Approximate values from a learned model for materials that may not exist (not calculations).

| Crystal | Space group | System | Functional | Remark | Result |
|---|---|---|---|---|---|
| Sc24ZnSe24S23 | No. 12 | - | ML-r²SCAN | - | ΔHf -1.8 eV per atom |
| monolayer BiOI/Cd(10-10) interface | - | - | ML-r²SCAN+rVV10 | - | work of separation without relaxation 0.3 J/m2 |
| amorphous Ge51Ti23Ni16La10 oxide | - | - | ML-r²SCAN with HSE06's shift | a learned potential made the glass; this method failed a lab check | estimated Tauc gap 4.5 eV |
| Mg8Ge4IrPt2Rh | No. 139 | - | ML-r²SCAN | - | estimated E_gap 0.0 eV |
| Zr8Hf8C12F9 | No. 146 | - | ML-HSE06 | - | estimated E_gap 0.0 eV |
| Mg2TiO4 | P4322 | (110) surface | ML-r²SCAN+rVV10 | - | IP 6.3 eV |
| NbGe2(0001)/NaLuS2(0001) interface, fit 3 | - | - | ML-r²SCAN+rVV10 with HSE06 band edges | this method failed a lab check | n-type Schottky barrier 2.3 eV |
| Mo2Al2UO9 | No. 89 | - | ML-r²SCAN+U | - | ΔHf -2.9 eV per atom |
| Ge4Sn4Bi | No. 121 | - | ML-r²SCAN | - | estimated E_gap 0.0 eV |
| ErNaN2S6(011) | No. 2 | - | ML-r²SCAN | 4f levels left out | IP 6.0 eV |
| amorphous B80Ti20 | - | - | ML-r²SCAN | a learned potential made the glass | mass density (ρ) 4.7 g cm⁻³ |
| glassy Ta0.56Si0.27Zr0.09Al0.08O2.24 | - | - | ML-r²SCAN with HSE06's shift | a learned potential made the glass; this method failed a lab check | estimated Tauc gap 4.9 eV |
| BaHI(001)/Hf2S(0001), fit 2 | - | - | ML-r²SCAN+rVV10 | this method failed a lab check | separation work 1.2 J/m2 |
| BaMgCa2S4 | Imma | - | ML-r²SCAN and r²SCAN+rVV10 | - | high-frequency relative permittivity 4.8 |
| SnCaS3(120) | No. 5 | - | ML-r²SCAN+rVV10 | - | surface energy 0.5 J/m2 |
| ZnAlSr | No. 12 | - | ML-r²SCAN | - | ΔHf -0.3 eV per atom |